Approximate values: calculated results with some random noise added.

With approximate HSE, the binding energy E_b (energy released on pairing) for C_Ga^{+1} + Li_Ga^{0} ⇌ (C_Ga-Li_Ga)^{+1} for the C-Li pair (C_Ga–Li_Ga) in wurtzite GaN (P6_3mc) is about 1.1 eV.
Note that the approximate HSE binding energy E_b (energy released on pairing) for S_Si^{0} + Ni_i^{0} + e⁻ ⇌ (S_Si-Ni_i)^{-1} for the S-Ni pair (S_Si–Ni_i) in diamond cubic Si (remark: S_Si–Ni_i(-1) has rearranged away from the named sites) is about 0.5 eV.
Note on the Si-Si pair (Si_Al–Si_Al) in zincblende AlAs (F-43m): binding energy E_b (energy released on pairing) for Si_Al^{+1} + Si_Al^{+1} ⇌ (Si_Al-Si_Al)^{+2} with approximate r²SCAN is about -0.3 eV.
Checked the approximate HSE binding energy E_b (energy released on pairing) for E_F = E_v + E_g/2 for the P-Sn pair (P_C–Sn_C) in C (Fd-3m) and got -2.43 eV.
For N on O's site next to Si on Ga's site in β-Ga2O3 (C2/m), the binding energy E_b (energy released on pairing) for N_O^{0} + Si_Ga^{+1} ⇌ (N_O-Si_Ga)^{+1} at the approximate PBE0 level of theory is 0.0 eV.
System: the Al-N pair (Al_Hf–N_O) in o-HfO2 (Pca2_1) (remark: Al_Hf–N_O(+4) has rearranged away from the named sites; the host may rearrange around Al_Hf(+1); the host may rearrange around N_O(+7); N_O(+7) may not be converged); functional: approximate HSE; binding energy E_b (energy released on pairing) for Fermi level at the host's own trapped hole's level: about 1.9 eV.
Using approximate PBE0, we find that the binding energy E_b (energy released on pairing) for Cu_Zn^{0} + N_O^{+3} ⇌ (Cu_Zn-N_O)^{+3} for Cu on Zn's site next to N on O's site in wurtzite ZnO (P63mc) (remark: the host may rearrange around N_O(+3)) is 0.72 eV.
Within the approximate PBE0 approximation, the binding energy E_b (energy released on pairing) for Mg_Al^{0} + Mg_Al^{+1} ⇌ (Mg_Al-Mg_Al)^{+1} for the Mg-Mg pair (Mg_Al–Mg_Al) in sapphire (Al2O3) takes the value about 0.08 eV.
We consider the Ba-vacancy pair (Ba_Hf–V_O) in m-HfO2 (remark: the host may rearrange around Ba_Hf–v_O(+2); a lower state of Ba_Hf–v_O(+2) may be missing; the host may rearrange around Ba_Hf(+1); a lower state of Ba_Hf(+1) may be missing), for which the approximate HSE binding energy E_b (energy released on pairing) for Fermi level at the host's own trapped hole's level is about 1.1 eV.
Method: approximate PBE0; property: binding energy E_b (energy released on pairing) for V_Be^{0} + V_O^{+2} ⇌ (V_Be-V_O)^{+2}; structure: a beryllium–oxygen divacancy (V_Be–V_O) in wurtzite BeO (P6_3mc); value: 1.54 eV.
